Surrogate-model predictions for real and hypothetical materials:

| formula | symmetry | theory | enthalpy of formation [eV atom⁻¹] |
|---|---|---|---|
| Zr4Ge2CSn | P-3m1 | ML-DFT (r2SCAN) | -0.77 |
| CaCoMnN2 | P2/c | ML-DFT (r2SCAN) | -0.58 |
| CuMnGe2N4 | Pc | ML-r2SCAN+rVV10 | -0.23 |
| La2Ni5Cu5 | Pmmm | ML-DFT (r2SCAN) | -0.20 |
| La3Lu2CI5Cl6 | P21 | ML-r2SCAN+rVV10 | -2.14 |
| Sc2SiS | I41/amd | ML-DFT (r2SCAN) | -1.45 |
| Y8ScGa7O24 | P21/m | ML-DFT (r2SCAN) | -3.12 |
| KNbO2(CO3) | P63/mmc | ML-DFT (r2SCAN) | -2.26 |
| Sr2Au7Bi | P-4m2 | ML-DFT (PBEsol) | -0.43 |
| Sr7Mg | Fm-3m | ML-DFT (r2SCAN) | 0.03 |
| Mg3Mn2C2N2 | Cmc21 | ML-DFT (r2SCAN) | -0.32 |
| Mn2CrTi3(AsO4)6 | R3 | ML-r2SCAN+U | -2.05 |